These calculated values have been blurred a little, so none is exact.

For the binding energy (isolated defects minus complex) for neutral pair from neutral constituents for Zn on the Al site neighboring Be on the Al site (Zn_Al–Be_Al) in wurtzite AlN, the approximate HSE06 value is about 0.56 eV.
In the case of B on C's site next to P on C's site in C (Fd-3m), the binding energy (isolated defects minus complex) for neutral pair from neutral constituents from approximate HSE06 is 5.8 eV.
In approximate HSE06, the binding energy (isolated defects minus complex) for neutral pair from neutral constituents associated with a P monovacancy neighboring S on the P site (V_P–S_P) in zinc-blende InP (No. 216) (remark: the host may rearrange around S_P–v_P(0)) is 0.57 eV.
The binding energy (isolated defects minus complex) for neutral pair from neutral constituents obtained with approximate HSE06 for a Li interstitial neighboring a Si vacancy (Liᵢ–V_Si) in diamond cubic Si (remark: the atom fills the vacancy) is 1.50 eV.
We consider Ga on the Sn site neighboring F on the O site (Ga_Sn–F_O) in tetragonal rutile SnO₂, for which the approximate HSE06 binding energy (isolated defects minus complex) for neutral pair from neutral constituents is 3.50 eV.
With exchange and correlation described by approximate HSE06, the binding energy (isolated defects minus complex) for neutral pair from neutral constituents for Be on Ga's site next to P on N's site in wurtzite GaN (P63mc) (remark: Be_Ga–P_N can rearrange into a lower defect) is 1.2 eV.
Using approximate HSE06, we find that the binding energy (isolated defects minus complex) for neutral pair from neutral constituents for a H interstitial neighboring C on the As site (Hᵢ–C_As) in zinc-blende AlAs is about 2.67 eV.
Approximate HSE06 | a Ni interstitial neighboring a substitutional B impurity (Niᵢ–B_Si) in Si-I | binding energy (isolated defects minus complex) for neutral pair from neutral constituents | 0.06 eV
If approximate HSE06 is used for a F interstitial neighboring a F interstitial (Fᵢ–Fᵢ) in diamond cubic Si, the resulting binding energy (isolated defects minus complex) for neutral pair from neutral constituents is 2.0 eV.
Approximate HSE06 puts the binding energy (isolated defects minus complex) for neutral pair from neutral constituents for C on B's site next to Si on B's site in h-BN (P63/mmc) at about -0.05 eV.
In approximate HSE06, the binding energy (isolated defects minus complex) for neutral pair from neutral constituents associated with interstitial H next to interstitial H in zinc-blende GaSb (F-43m) is 2.3 eV.
For Ga on the Cd site neighboring As on the Te site (Ga_Cd–As_Te) in zinc-blende CdTe, we find the approximate HSE06 binding energy (isolated defects minus complex) for neutral pair from neutral constituents to be 1.90 eV.
According to approximate HSE06, the binding energy (isolated defects minus complex) for neutral pair from neutral constituents for Si on the Ga site neighboring Mg on the Ga site (Si_Ga–Mg_Ga) in ZB GaAs equals about 1.87 eV.
